* a-Ti0.59W0.29Hf0.12O2.29: ML-r2SCAN+rVV10 (remark: a learned potential made the glass) mean bond length 1.930 Å
* amorphous hafnium aluminum scandium oxynitride (Al/(Hf+Al+Sc) = 0.23, Sc/(Hf+Al+Sc) = 0.11, N/(N+O) = 0.48): ML-r2SCAN+rVV10 (remark: a learned potential made the glass) mean bond length 2.082 Å
* a-Al0.34Zr0.28Si0.23Ba0.15O1.68: ML-r2SCAN+rVV10 (remark: a learned potential made the glass) mean bond length 2.109 Å
* a-Al0.36Si0.34Ti0.3O1.82: ML-r2SCAN+rVV10 (remark: a learned potential made the glass) mean bond length 1.778 Å
* a-Fe0.57Co0.22B0.16N0.05: ML-r2SCAN (remark: a learned potential made the glass) mean bond length 2.459 Å
* amorphous Te73B27 oxide: ML-r2SCAN+rVV10 (remark: a learned potential made the glass) mean bond length 1.864 Å
* a-Si0.53La0.37Y0.1O1.765: ML-r2SCAN+rVV10 (remark: a learned potential made the glass) mean bond length 2.152 Å
* amorphous Co0.52Ta0.34Nb0.14 alloy: ML-r2SCAN (remark: a learned potential made the glass) mean bond length 2.733 Å
* a-Si0.3P0.31C0.17N0.22 (mass density 2.261 g cm⁻³): ML-r2SCAN+rVV10 (remark: a learned potential made the glass) mean bond length 1.940 Å
* a-Ge0.09Sb0.3Te0.23Se0.38: ML-r2SCAN+rVV10 (remark: a learned potential made the glass) mean bond length 2.672 Å
* a-In0.7P0.17Ga0.13O1.67: ML-r2SCAN+rVV10 (remark: a learned potential made the glass) mean bond length 2.050 Å
* a-Si0.53B0.24Al0.23O1.765: ML-r2SCAN+rVV10 (remark: a learned potential made the glass) mean bond length 1.605 Å